{"formula": "Pb2Ti3O8", "sg": "C2/m", "case": "substitutional chromium on the titanium site (Cr_Ti)", "xc": "ML-r²SCAN+rVV10 with HSE06 band edges", "remark": "further charges may be stable", "transition level below conduction band (0/-1) [eV]": 2.17}
{"formula": "HfSiO4", "sg": "Cmmm", "case": "Si vacancy", "xc": "ML-HSE06", "remark": "further charges may be stable", "transition level below conduction band (0/-1) [eV]": 4.42}
{"formula": "Sr3Al2P4", "sg": "C2/c", "case": "substitutional vanadium on the aluminum site", "xc": "ML-DD-RSH-CAM", "remark": "further charges may be stable", "transition level below conduction band (0/-1) [eV]": 0.58}
{"formula": "MgTe2", "sg": "Pa-3", "case": "substitutional arsenic on the tellurium site (As_Te)", "xc": "ML-r²SCAN+rVV10 with HSE06 band edges", "remark": "further charges may be stable", "transition level below conduction band (0/-1) [eV]": 1.50}
{"formula": "Sr3P4", "sg": "Fdd2", "case": "substitutional oxygen on the phosphorus site (O_P)", "xc": "ML-DD-RSH-CAM", "remark": "further charges may be stable", "transition level below conduction band (0/-1) [eV]": 0.69}
{"formula": "Ag2VO2(AsO4)", "sg": "P-1", "case": "substitutional chlorine on the oxygen site (Cl_O)", "xc": "ML-r²SCAN with HSE06 band edges", "remark": "further charges may be stable", "transition level below conduction band (0/-1) [eV]": 0.78}
{"formula": "Zn2Te3O8", "sg": "C2/c", "case": "substitutional nitrogen on the oxygen site (N_O)", "xc": "ML-r²SCAN with HSE06 band edges", "remark": "further charges may be stable", "transition level below conduction band (0/-1) [eV]": 3.46}
{"formula": "AgZn2InTe4", "sg": "I-42m", "case": "substitutional sulfur on the tellurium site (S_Te)", "xc": "ML-r²SCAN+rVV10 with HSE06 band edges", "remark": "further charges may be stable", "transition level below conduction band (0/-1) [eV]": 0.01}
{"formula": "BaBi2O4", "sg": "C2/m", "case": "V on Bi's site", "xc": "ML-r²SCAN+rVV10 with HSE06 band edges", "remark": "further charges may be stable", "transition level below conduction band (0/-1) [eV]": 0.58}
{"formula": "Na2Ga2Se3S", "sg": "C2", "case": "sulfur monovacancy (V_S)", "xc": "ML-r²SCAN with HSE06 band edges", "remark": "further charges may be stable", "transition level below conduction band (0/-1) [eV]": 0.41}
{"formula": "Ca2MgAs2", "sg": "Cmc2_1", "case": "substitutional chromium on the magnesium site (Cr_Mg)", "xc": "ML-HSE06", "remark": "further charges may be stable", "transition level below conduction band (0/-1) [eV]": 0.92}
{"formula": "CsCdBr3", "sg": "P6_3/mmc", "case": "substitutional oxygen on the bromine site (O_Br)", "xc": "ML-HSE06", "remark": "further charges may be stable", "transition level below conduction band (0/-1) [eV]": 2.11}
{"formula": "Pb3GeO5", "sg": "P2_1", "case": "substitutional thallium on the lead site (Tl_Pb)", "xc": "ML-DD-RSH-CAM", "remark": "further charges may be stable", "transition level below conduction band (0/-1) [eV]": 2.64}
{"formula": "BaSm6SnRuO15", "sg": "P-1", "case": "Zn on Sn's site", "xc": "ML-HSE06", "remark": "further charges may be stable; 4f levels left out", "transition level below conduction band (0/-1) [eV]": 1.47}
{"formula": "Mg2Cd2Te3Se", "sg": "C2", "case": "substitutional nickel on the magnesium site (Ni_Mg)", "xc": "ML-r²SCAN+rVV10 with HSE06 band edges", "remark": "further charges may be stable", "transition level below conduction band (0/-1) [eV]": 0.66}
{"formula": "In4AsP3", "sg": "P-43m", "case": "substitutional oxygen on the phosphorus site (O_P)", "xc": "ML-HSE06", "remark": "further charges may be stable", "transition level below conduction band (0/-1) [eV]": 0.01}
{"formula": "Si4SeS7", "sg": "Cccm", "case": "sulfur monovacancy (V_S)", "xc": "ML-r²SCAN+rVV10 with HSE06 band edges", "remark": "further charges may be stable", "transition level below conduction band (0/-1) [eV]": 0.31}
{"formula": "Ge3As4", "sg": "P6_3/m", "case": "germanium monovacancy (V_Ge)", "xc": "ML-r²SCAN with HSE06 band edges", "remark": "further charges may be stable", "transition level below conduction band (0/-1) [eV]": 0.33}
{"formula": "AgCuCdSnSe4", "sg": "I-4", "case": "substitutional fluorine on the selenium site (F_Se)", "xc": "ML-r²SCAN+rVV10 with HSE06 band edges", "remark": "further charges may be stable", "transition level below conduction band (0/-1) [eV]": 0.01}
{"formula": "Ca2MgV4As2O18", "sg": "P21", "case": "V vacancy", "xc": "ML-r²SCAN with HSE06 band edges", "remark": "further charges may be stable", "transition level below conduction band (0/-1) [eV]": 1.90}
{"formula": "Bi5Ti2Ta15Nb2O54", "sg": "P1", "case": "substitutional chlorine on the oxygen site (Cl_O)", "xc": "ML-r²SCAN with HSE06 band edges", "remark": "further charges may be stable", "transition level below conduction band (0/-1) [eV]": 0.23}
{"formula": "CaMg(CO3)2", "sg": "R-3", "case": "Ho on Ca's site", "xc": "ML-HSE06", "remark": "further charges may be stable; 4f levels left out", "transition level below conduction band (0/-1) [eV]": 1.55}
{"formula": "MoW7S16", "sg": "R3m", "case": "substitutional tantalum on the tungsten site (Ta_W)", "xc": "ML-r²SCAN+rVV10 with HSE06 band edges", "remark": "further charges may be stable", "transition level below conduction band (0/-1) [eV]": 1.41}
{"formula": "Ga6Ni2Ag4Te9SO2", "sg": "P-1", "case": "nickel monovacancy (V_Ni)", "xc": "ML-DD-RSH-CAM", "remark": "further charges may be stable", "transition level below conduction band (0/-1) [eV]": 0.80}